Estimated by a model fitted to DFT

With ML-estimated HSE06, we obtain for migration of interstitial Ti in SiC (P63mc) (4H, charge +1) a diffusion barrier of 3.08 eV.

Calculations on vacancy-assisted C on O sites (with V_O) with charge +2 in hafnon, HfSiO4 with ML-predicted r2SCAN yield a migration barrier of 2.47 eV.

Calculations on Cr migration by the interstitial mechanism in ZnTe (F-43m) (zinc-blende, charge +1) with ML-predicted r2SCAN yield a long-range migration barrier of 0.53 eV.

Calculations on the As_F–V_F complex in the +1 charge state in orthorhombic YF3 with estimated r2SCAN yield a long-range migration barrier of 1.27 eV.

Calculations on the +3 state of the interstitial W atom in zinc-blende GaP with estimated r2SCAN yield a migration energy of 1.78 eV.

Calculations on Ni migration by the interstitial mechanism in ZrO2 (P42/nmc) (tetragonal, charge +2) with ML-estimated HSE06 yield a long-range migration barrier of 2.3 eV.

Calculations on the interstitial Ru atom [+4] in InP (zinc-blende) with ML-HSE06 yield a migration energy of 1.91 eV.

Calculations on migration of interstitial Ru in HfO2 (P21/c) (monoclinic, charge 0) with ML-predicted r2SCAN yield a migration barrier of 2.59 eV.

Calculations on Fe on Sn moving with a neighbouring V_Sn in the -4 charge state in rutile SnO2 with surrogate r2SCAN yield a migration barrier of 2.5 eV.

Calculations on As_Ti + V_Ti complex in C54 TiSi2 with ML-predicted r2SCAN yield a migration barrier of 3.8 eV.

Calculations on the 0 state of interstitial Ti in Y2O3 (Ia-3) (bixbyite) with ML-estimated HSE06 yield an activation energy for migration of 1.61 eV.

Calculations on the Hf_Ga-V_Ga pair, q = -2 in zinc-blende GaSb with ML-r2SCAN yield a migration barrier of 1.83 eV.

Calculations on the +3 state of interstitial Co in quartz-type GeO2 with ML-predicted r2SCAN yield an activation energy for migration of 0.47 eV.

With ML-r2SCAN, we obtain for migration of interstitial antimony in CaF2 (Fm-3m) (fluorite-type, charge +3) a kinetic barrier to long-range diffusion of 1.94 eV.

With ML-estimated HSE06, we obtain for the As interstitial in the -1 charge state in ZrSiO4 (zircon-type) an activation energy for migration of 0.73 eV.

Calculations on Lu_int^+3 in Cu2O (Pn-3m) (cuprite) with estimated r2SCAN yield a hopping barrier for long-range diffusion of 0.79 eV.

With ML-r2SCAN, we obtain for interstitial Br in charge state -1 in Sc2O3 (bixbyite) an energy barrier for diffusion (excluding formation) of 1.66 eV.

Calculations on mobile interstitial Mn in the +2 charge state in orthorhombic Si2N2O with estimated r2SCAN yield a kinetic barrier to long-range diffusion of 0.47 eV.

Calculations on the As_O–V_O complex [-1] in SnO (P4/nmm) (tetragonal) with surrogate r2SCAN yield a diffusion barrier of 2.28 eV.

With ML-estimated r2SCAN, we obtain for the +4 state of C atom at an interstitial site in ZnSe (zinc-blende) a migration barrier of 1.54 eV.

Calculations on interstitial oxygen diffusion in AlAs (F-43m) (zinc-blende, charge -2) with estimated r2SCAN yield a migration energy of 2.08 eV.

Calculations on C hopping via vacancies in MgO (Fm-3m) (rock-salt, on O's site, paired with a vacancy of O, charge +2) with ML-predicted r2SCAN yield a migration barrier of 2.5 eV.

With estimated r2SCAN, we obtain for the Si_Ge–V_Ge complex with charge -2 in germanium a diffusion barrier of 1.11 eV.

Calculations on interstitial As atoms carrying total charge +1 in Al2O3 (C2/m) (θ-phase) with estimated r2SCAN yield an energy barrier for diffusion (excluding formation) of 0.41 eV.

With ML-r2SCAN, we obtain for Se(Mo) diffusing via V(Mo) in Mo (bcc) a long-range migration barrier of 1.63 eV.

With ML-r2SCAN, we obtain for Sr migration by the vacancy mechanism in C (Fd-3m) (diamond-cubic, on C's site, paired with a vacancy of C, charge -2) a migration energy of 8.83 eV.

With estimated r2SCAN, we obtain for the Ta interstitial [+1] in β-Si3N4 a migration enthalpy of 0.59 eV.

Calculations on Ga_i in charge state +3 in wurtzite BeO with ML-HSE06 yield a migration barrier of 1.5 eV.

Calculations on K on the Zn site paired with a Zn vacancy in charge state -3 in ZnO (wurtzite) with ML-predicted r2SCAN yield a hopping barrier for long-range diffusion of 1.5 eV.

With ML-estimated r2SCAN, we obtain for Nb migration by the interstitial mechanism in GaAs (F-43m) (zinc-blende, charge +3) a migration barrier of 1.63 eV.

Calculations on H in interstitial configuration [-1] in WSe2 (P63/mmc) (bulk 2H) with ML-r2SCAN yield a kinetic barrier to long-range diffusion of 0.97 eV.

Calculations on Ge atom at an interstitial site with charge 0 in LiTaO3 (R3c) (rhombohedral) with estimated r2SCAN yield a kinetic barrier to long-range diffusion of 0.8 eV.